Machine-learning estimates, not calculations

formula, system, functional, result
Ga1 N1, F_i-Y_Ga, estimated HSE06, complex binding energy for Y_Ga⁰ + F_i⁻¹ -> (Y_Ga-F_i)⁻¹ (> 0 is attractive) 0.76 eV
m-HfO2, Na_i-Ti_Hf, estimated HSE06, "complex binding energy for n-type limit, E_F = E_c (> 0 is attractive) 0.76 eV"